Surrogate-model predictions

ML-r2SCAN+rVV10 run on Fm-3m NdSe(100) on Pmn21 Ag3PS4(100) (remark: this method failed a lab check: work of separation) finished: work of separation = 1.2 J/m²
ML-r2SCAN+rVV10 run on I-42d CdGeAs2(101)/C2/m As2Te3(201) finished: work of separation = 0.34 J/m²
ML-r2SCAN+rVV10 run on I41/amd BaCu2O2(001) on F-43m CdS(110) finished: work of separation = 1.03 J/m²
ML-r2SCAN+rVV10 run on Fm-3m CoSi2(111) on Pm-3m SrTiO3(100) (remark: this method failed a lab check: work of separation) finished: work of separation = 1.07 J/m²
ML-r2SCAN+rVV10 run on Im-3m Li(110)/P6_3mc GaN(11-20) (remark: this method failed a lab check: work of separation) finished: work of separation = 1.83 J/m²
ML-r2SCAN+rVV10 run on I4_1md NbP(101)/P6/mmm ThNi2(10-11) finished: work of separation = 3.64 J/m²
ML-r2SCAN+rVV10 run on P6_3/mmc Ti(10-11)/Pnma PtGe(001) finished: work of separation = 3.87 J/m²
ML-r2SCAN+rVV10 run on P6/mmm TaB2(0001) on Pm-3m BaMoO3(110) finished: work of separation = 2.71 J/m²
ML-r2SCAN+rVV10 run on I4/mmm In(110) on P63/mmc Co(0001) finished: work of separation = 2.29 J/m²
ML-r2SCAN+rVV10 run on Pnnm FeP2(001) on Cmcm SnSe(111) finished: work of separation = 1.34 J/m²
ML-r2SCAN+rVV10 run on Im-3m Mo(100) on R-3m BaNiF6(11-20) (remark: this method failed a lab check: work of separation) finished: work of separation = 3.84 J/m²
ML-r2SCAN+rVV10 run on Fm-3m Ac(111) on I41/amd ScVO4(101) (remark: this method failed a lab check: work of separation) finished: work of separation = 1.9 J/m²